Machine-learning estimates, not calculations

formula & functional & remark & work of separation [J/m²] \\
\hline
I4/mcm Pt$_3$Ge(211) with a C2/c Cu$_6$Sn$_5$(001) overlayer & ML-r2SCAN+rVV10 & - & 2.71 \\
4H-structured SiC(11−20) covered by Ti(0001) & ML-r2SCAN+rVV10 & this method failed its lab check & 4.44 \\
Pm-3m ScPd$_3$(110) with a P2$_1$3 PdGa(110) overlayer & ML-r2SCAN+rVV10 & - & 3.77 \\
Nb2Se3(10-1)/Rb2PtCl6(110) interface & ML-r2SCAN+rVV10 & this method failed a lab check: work of separation & 0.48 \\
P4$_2$/mnm RuO$_2$(110) with a P6/mmm ScB$_2$(0001) overlayer & ML-r2SCAN+rVV10 & - & 5.69 \\
P2$_1$/c Bi$_2$O$_3$(10-1) with a Fd-3m LaRh$_2$(110) overlayer & ML-r2SCAN+rVV10 & this method failed a lab check: work of separation & 1.81 \\
Pm-3m ZrRu(110) with an I4/mmm Mn$_2$Au(103) overlayer & ML-r2SCAN+rVV10 & - & 3.43 \\
Pnma NiGe(001) with a P6$_3$/mmc Nb$_2$GaC(0001) overlayer & ML-r2SCAN+rVV10 & - & 3.68 \\
F-43m GaAs(111)B with a Pnma YCuS$_2$(001) overlayer & ML-r2SCAN+rVV10 & - & 0.71 \\
F-43m AlSb(110) with a Pm-3n Cr$_3$Si(100) overlayer & ML-r2SCAN+rVV10 & this method failed a lab check: work of separation & 2.28 \\
R-3 ZnGeO$_3$(0001) with a P6$_3$/mmc La(0001) overlayer & ML-r2SCAN+rVV10 & this method failed a lab check: work of separation & 2.09 \\
P21/m ZrTe3(10-1) on Pm-3m Rb3AuO(110) & ML-r2SCAN+rVV10 & this method failed a lab check: work of separation & 0.7 \\